Estimates, from a fitted model

For each compound: ML-estimated fundamental gap [eV]; ML-estimated static dielectric constant ε_s; ML-estimated Debye temperature θ_D [K]; ML-estimated formation enthalpy [eV/atom]; ML-estimated atomic volume [Å³]
BiOBr0.2I0.8, 1.72 39 150 -1.02 23.7
V₆Hg₁₁O₂₆, 2.73 12 210 -1.47 14.12
Ba3Al2(PO4)4, 6.77 8 420 -3.15 13.70
PtBr₁.₉Cl₀.₁, 1.78 6.2 120 -0.33 27.1
MgO₁₀Sb₂Ti₂, 3.43 20 630 -2.50 10.93
LiEuBiS₃, 1.13 26 240 -1.39 23.3
Cs₂ZnC₄N₄, 6.88 4.3 140 -0.18 24.7
AgH₆NO₆, 3.70 6.0 250 -0.58 9.67
NaSr₂MnI₄Cl₃, 4.05 8 160 -1.90 33.0
Cs2Sb15O32, 3.26 15 360 -1.62 14.49
SrCu₂SiS₄, 3.05 10 330 -1.09 20.0
Ge0.9Sn0.1Se2, 2.18 10 180 -0.34 28.0
Ca₃Sn, 0.81 19 270 -0.57 33.2
NaDy₂TlSe₄, 1.83 19 200 -1.68 27.1
CdSnSb₂, 0.09 17 200 -0.05 33.9
CuFe₀.₁₈Mo₀.₈₂O₂ (R3̄m, #166), 1.43 14 370 -1.45 11.64
PIrS, 1.75 17 450 -0.87 14.98
N₂Cl₃, 3.47 4.2 160 0.16 24.2
Ca₀.₈₄Mg₀.₁₆O, 6.64 12 660 -3.25 13.07
LiZnB₀.₈La₀.₂O₃, 4.18 10 480 -2.44 10.46
Nb₂K₃AgSe₁₂, 1.45 11 160 -0.76 28.1
Na₂CuI₄, 2.00 6.4 110 -0.96 36.1
Bi₀.₇₇Sb₁.₂₃Te₃, 0.15 180 160 -0.13 32.5
Cs₀.₉₅K₀.₀₅ScSe₂S₆, 2.00 9 190 -0.84 27.4
In3NiHg3Se5I7, 1.86 11 120 -0.46 33.7
CeMgHf2Se6, 0.90 20 230 -1.67 24.2
Eu₂(ZrN₂)₃, 1.58 37 460 -1.71 13.63
Nb₂MnO₇, 1.96 27 480 -2.58 11.95
RbSmCdSe₃, 2.43 12 170 -1.53 30.3
Sc₃GaI₁₂, 2.49 7.0 130 -1.21 39.2
Eu2CuIrO6, 0.87 18 340 -2.16 12.07
SnCl₅CI₂.₂₃Br₀.₇₇N₂ (Amm2, #38), 2.62 5.9 120 -0.26 30.4